Compound & Space group & Method & Electronic polarisability [Å³ per formula unit] \\
\hline
PdInAlSSe3 & P1 & ML-HSE06 & 29 \\
Cu2InAlO4 & P-3m1 & ML-r²SCAN & 13 \\
Sn₂Zn₂Sb₃P & C2 & ML-r2SCAN and r2SCAN+rVV10 & 45 \\
AlCaO₃ & P6₃mc & ML-HSE06 & 6.1 \\
Be₃Na₄O₅ & C2/c & ML-r²SCAN & 11 \\
MgNi4O5 & P3m1 & ML-HSE06 & 12 \\
KCd(BrO2)3 & R3 & ML-HSE06 & 19 \\
Ga₂CoF₆ & P1̄ & ML-HSE06 & 9 \\
Ag₄CrO₄Te & P2₁3 & ML-r²SCAN & 29 \\
potassium triselenide & Cmc2₁ & ML-HSE06 & 21 \\
Cs₂SeI₄ & P4/mmm & ML-r2SCAN and r2SCAN+rVV10 & 40 \\
Ag₂B₂TeS₃ & C2 & ML-r²SCAN & 24 \\
InBe₂AgS₄ & I4̄2m & ML-HSE06 & 21 \\
ruthenium diarsenide & Fd3̄ & ML-HSE06 & 10 \\
AgYSrTe₃ & Cmcm & ML-r²SCAN & 31 \\
hydroxymagnesium bromide & P3m1 & ML-PBEsol+U & 6.1 \\
barium nickel vanadate & P2/m & ML-HSE06 & 20 \\
NbRuO₄ & P4̄2₁m & ML-r²SCAN & 12 \\
La₄Sr₃O₉ & R3 & ML-HSE06 & 32 \\
SmAgTe2 & P-421m & ML-HSE06 & 21 \\
B2OF4 & C2/c & ML-HSE06 & 4.4 \\
Zn₉ZrK₈F₃₀ & P1̄ & ML-HSE06 & 38 \\
TiSc₂O₅ & Cmc2₁ & ML-r2SCAN+U and HSE06 & 12 \\
CdMnIrO6 & P-31c & ML-HSE06 & 18 \\
silver mercury iodide & I4̄2m & ML-HSE06 & 34 \\
LiAgCl₂ & Cmcm & ML-HSE06 & 8 \\
YMgMnGa4S10 & Cc & ML-HSE06 & 52 \\
LaMn3Tl3Cu3O18 & Pnma & ML-HSE06 & 54 \\
Hf3ThSi2O10 & P2/c & ML-HSE06 & 28 \\
WZrSrO₆ & P3̄1c & ML-HSE06 & 15 \\
Ga₂Ag₂Te₃Se & C2 & ML-r2SCAN and r2SCAN+rVV10 & 40 \\
Fe₂GaH₂Cl₂O₃ & R3̄m & ML-r²SCAN & 15 \\